Calculated results with some random noise added

Calculations on a complex of F on the O site and Li on the Zn site in ZnGaInO4 [P2/m, no. 10] (an ordered alloy) with approximate HSE06 yield a binding energy (positive if they attract) (F_O(+1) + Li_Zn(-1) → F_O–Li_Zn(0)) of 0.44 eV.
With approximate HSE06, we obtain for a complex of In on a lattice site and Cr at an interstitial site in diamond cubic Si [Fd-3m, no. 227] a binding energy (positive if they attract) (In_Si(-1) + Cr_i(+1) → In_Si–Cr_i(0)) of 0.8 eV.
Calculations on a complex of N on the O site and a Mg vacancy in B1 MgO with approximate HSE06 (remark: N_O–v_Mg can rearrange into a lower defect) yield a binding energy (positive if they attract) (N_O(0) + v_Mg(-2) → N_O–v_Mg(-2)) of 0.52 eV.
Calculations on a complex of P on the Si site and a native C interstitial in 4H-SiC [P6_3mc, no. 186] with approximate HSE06 yield a binding energy (positive if they attract) (between neutral defects) of 2 eV.
Calculations on a complex of C on the O site and N on the O site in HfO2 [Pca2_1, no. 29] with approximate HSE06 yield a binding energy (positive if they attract) (Fermi level at mid-gap) of 2.36 eV.
Calculations on a complex of Cd on the Ga site and Li on the Ga site in alpha-GaN with approximate HSE06 yield a binding energy (positive if they attract) (Cd_Ga(-1) + Li_Ga(-1) → Cd_Ga–Li_Ga(-2)) of -0.17 eV.
With approximate HSE06, we obtain for N on O's site next to a vacancy of O in α-quartz SiO2 [P3221] (remark: N_O–v_O(+1) has rearranged away from the named sites) a binding energy (positive if they attract) (N_O(0) + v_O(+1) → N_O–v_O(+1)) of 3.79 eV.
Calculations on a complex of S on the P site and Se on the P site in cubic InP [F-43m, no. 216] with approximate HSE06 yield a binding energy (positive if they attract) (between neutral defects) of -0.28 eV.
Calculations on a complex of Ge on the Zr site and Si on the Zr site in monoclinic ZrO2 with approximate HSE06 yield a binding energy (positive if they attract) (Ge_Zr(0) + Si_Zr(0) → Ge_Zr–Si_Zr(0)) of 0.75 eV.
Calculations on a complex of an O vacancy and a Zn vacancy in wurtzite ZnO [P6_3mc, no. 186] with approximate HSE06 yield a binding energy (positive if they attract) (v_O(+2) + v_Zn(-2) → v_O–v_Zn(0)) of 3.06 eV.
Calculations on a complex of Al on the Hf site and Ti on the Hf site in ZrHfO4 [Pc, no. 7] (an ordered alloy) with approximate HSE06 (remark: Al_Hf–Ti_Hf can rearrange into a lower defect) yield a binding energy (positive if they attract) (Al_Hf(0) + Ti_Hf(0) → Al_Hf–Ti_Hf(0)) of 0.62 eV.
With approximate HSE06, we obtain for a complex of C on the O site and Fe on the Ga site in beta-Ga2O3 [C2/m, no. 12] (remark: the host may rearrange around C_O–Fe_Ga(+6); C_O–Fe_Ga(+6) may not be converged; C_O(+5) may not be converged) a binding energy (positive if they attract) (C_O(+5) + Fe_Ga(+1) → C_O–Fe_Ga(+6)) of 2.03 eV.
Calculations on a complex of C on the S site and Cl on the S site in molybdenite (MoS2) [P6_3/mmc, no. 194] with approximate HSE06 yield a binding energy (positive if they attract) (C_S(-1) + Cl_S(+1) → C_S–Cl_S(0)) of 0.41 eV.
With approximate HSE06, we obtain for a complex of Al on the Y site and Zr on the Y site in cubic Y2O3 a binding energy (positive if they attract) (Al_Y(0) + Zr_Y(+1) → Al_Y–Zr_Y(+1)) of -0.58 eV.
Calculations on a complex of Be on the Al site and a N vacancy in wurtzite AlN [P6_3mc, no. 186] with approximate HSE06 yield a binding energy (positive if they attract) (Be_Al(-1) + v_N(0) → Be_Al–v_N(-1)) of 0.87 eV.
Calculations on a complex of B on the Si site and O at an interstitial site in beta-Si3N4 [P6_3/m, no. 176] with approximate HSE06 (remark: B_Si–O_i(0) can rearrange into a lower defect; B_Si–O_i can rearrange into a lower defect) yield a binding energy (positive if they attract) (B_Si(0) + O_i(0) → B_Si–O_i(0)) of 1.51 eV.
With approximate HSE06, we obtain for a complex of Mg on the Al site and H at an interstitial site in theta-Al2O3 a binding energy (positive if they attract) (Mg_Al(0) + H_i(+1) → Mg_Al–H_i(+1)) of 0.68 eV.
Calculations on a complex of Ta on the W site and a W vacancy in 2H-WSe2 with approximate HSE06 yield a binding energy (positive if they attract) (between neutral defects) of 0.67 eV.
With approximate HSE06, we obtain for Nb on W's site next to O on S's site in 2H-WS2 [P63/mmc] a binding energy (positive if they attract) (Fermi level at the valence band's top) of 0.59 eV.
With approximate HSE06, we obtain for P on Ge's site next to a vacancy of Ge in diamond-cubic Ge [Fd-3m] a binding energy (positive if they attract) (P_Ge(+1) + v_Ge(-4) → P_Ge–v_Ge(-3)) of 1.5 eV.
Calculations on a complex of a Te vacancy and H at an interstitial site in zinc-blende CdTe [F-43m, no. 216] with approximate HSE06 yield a binding energy (positive if they attract) (v_Te(+2) + H_i(+1) → v_Te–H_i(+3)) of -0.43 eV.
With approximate HSE06, we obtain for a complex of Hf on the La site and Si on the La site in hexagonal La2O3 [P-3m1, no. 164] a binding energy (positive if they attract) (Hf_La(+1) + Si_La(+1) → Hf_La–Si_La(+2)) of 0.52 eV.